Within ML-BEEF-vdW, on RPBE's structures, a (101)-oriented surface of SbTa (Pnma) is found to have an adsorption energy ΔE_O calculated with the BEEF-vdW functional of -1.71 eV.
Within ML-r2SCAN with HSE06 band edges, an yttrium dihydride/indium arsenide (001) Schottky junction (remark: this method failed a lab check) is found to have a Schottky barrier Φn of -0.64 eV.